# Predictions of a model fitted to DFT for known or invented materials (not calculations)

[ML-r2SCAN] La4HfGa3 in P4/mmm: intraband plasma frequency = 3.1 eV
[ML-r2SCAN+rVV10] CoH4C6O3 in #55: formation energy per atom = -0.4 eV/atom